Output of a DFT surrogate for known or invented materials (not calculations).

TlSrNbO4 (P2_1/m, No. 11) by ML-r2SCAN+rVV10 -> cohesive energy 5.8 eV/atom
ZnSnSe2F (P4/nmm, No. 129) by ML-r2SCAN meta-GGA -> cohesive energy 3.2 eV/atom
Rb17BiPb16SN2O4 (Imm2) by ML-r2SCAN+rVV10 -> cohesive energy 2.8 eV/atom
Ag2HgSiTe4 (Pmn2_1, No. 31) by ML-r2SCAN meta-GGA -> cohesive energy 2.6 eV/atom
ordered K2.25Rb0.75As (Cmcm, No. 63) by ML-r2SCAN meta-GGA -> cohesive energy 1.8 eV/atom
Cs6Ac4Cu4Ir2Cl13 (P-6m2, No. 187) by ML-r2SCAN meta-GGA -> cohesive energy 4.1 eV/atom
ScSnAl (Amm2, No. 38) by ML-r2SCAN meta-GGA -> cohesive energy 4.1 eV/atom
AgCo2ThS4 (I-42m, No. 121) by ML-r2SCAN meta-GGA -> cohesive energy 4.7 eV/atom
OsGe4 (P-1, No. 2) by ML-r2SCAN+rVV10 -> cohesive energy 4.9 eV/atom
GaSb3Fe4Ge4 (P-43m, No. 215) by ML-r2SCAN+rVV10 -> cohesive energy 3.8 eV/atom
Sc3SiTe2 (I4/mmm, No. 139) by ML-r2SCAN meta-GGA -> cohesive energy 4.7 eV/atom
EuGd2TeO6 (P21/c) by ML-r2SCAN meta-GGA -> cohesive energy 5.8 eV/atom
CaPdAl2Ti (Cmcm) by ML-r2SCAN meta-GGA -> cohesive energy 4.1 eV/atom
Hf15C13O4 (P-3m1, No. 164) by ML-r2SCAN meta-GGA -> cohesive energy 7.9 eV/atom
MgOsSi2 (P2_1/m, No. 11) by ML-r2SCAN meta-GGA -> cohesive energy 5.1 eV/atom
ordered Sr0.5Ca0.5Te (Pmn2_1, No. 31) by ML-r2SCAN meta-GGA -> cohesive energy 4.0 eV/atom
Ba3Sr2Ir (Immm, No. 71) by ML-r2SCAN meta-GGA -> cohesive energy 2.9 eV/atom
C11H14Cl3NSe6 (P2_1, No. 4) by ML-r2SCAN+rVV10 -> cohesive energy 4.2 eV/atom
Bi(O2)F (Cmcm, No. 63) by ML-r2SCAN+rVV10 -> cohesive energy 3.5 eV/atom
ZrSnSiO6 (Pmna, No. 53) by ML-r2SCAN meta-GGA -> cohesive energy 6.2 eV/atom
ordered Zr0.0625Ti0.9375O2 (I-4m2, No. 119) by ML-r2SCAN meta-GGA -> cohesive energy 6.8 eV/atom
Ba4Cu (R-3m, No. 166) by ML-r2SCAN meta-GGA -> cohesive energy 2.4 eV/atom
Zr3MnCrBi4Pd6Rh3 (P6_3/mmc, No. 194) by ML-r2SCAN meta-GGA -> cohesive energy 4.6 eV/atom
Ag2BiSb2 (R-3m, No. 166) by ML-r2SCAN+rVV10 -> cohesive energy 2.8 eV/atom